Estimated by a model fitted to DFT

estimated r2SCAN+rVV10 gives a cubic V₃Ge(100)/tetragonal BaZrN₂(001) junction (remark: this method failed a lab check: work of separation) an interface separation energy of 1.7 J m-2. estimated r2SCAN+rVV10 predicts that a tetragonal copper indium diselenide (101)/trigonal CaZn₂P₂(0001) junction has an interface separation energy of 0.6 J m-2. estimated r2SCAN+rVV10 predicts that a hexagonal PtSn(101̄0)/cubic niobium carbide (100) junction has an interface separation energy of 1.2 J m-2. estimated r2SCAN+rVV10 gives a body-centered tetragonal indium(101)/orthorhombic phosphorus(010) junction (remark: this method failed a lab check: work of separation) an interface separation energy of 0.5 J m-2. estimated r2SCAN+rVV10 gives a hexagonal ZrNi₃(101̄0)/tetragonal cobalt distannide (100) junction an interface separation energy of 2.7 J m-2. estimated r2SCAN+rVV10 gives Cmcm ZrSi2(010) on P3121 Te(10-10) (remark: this method failed a lab check: work of separation) an interface separation energy of 2.3 J m-2. estimated r2SCAN+rVV10 predicts that Imm2 Cu2GeTe3(121) on C2/c SnNb2O6(100) (remark: this method failed a lab check: work of separation) has an interface separation energy of 0.4 J m-2. estimated r2SCAN+rVV10 predicts that Cmcm TiSi2(001) on I4/mmm Sr2TiO4(110) (remark: this method failed a lab check: work of separation) has an interface separation energy of 1.3 J m-2. estimated r2SCAN+rVV10 predicts that a cubic Ta₃Al₂C(100)/rhombohedral nickel carbide (101̄4) junction has an interface separation energy of 5.1 J m-2. estimated r2SCAN+rVV10 gives an orthorhombic titanium digermanide (010)/cubic boron phosphide (110) junction (remark: this method failed a lab check: work of separation) an interface separation energy of 2.2 J m-2. estimated r2SCAN+rVV10 predicts that a fcc copper(111)/bcc vanadium(111) junction has an interface separation energy of 3.8 J m-2. estimated r2SCAN+rVV10 predicts that a triclinic Nb₂Se₉(001)/cubic zinc gallate (100) junction has an interface separation energy of 0.7 J m-2.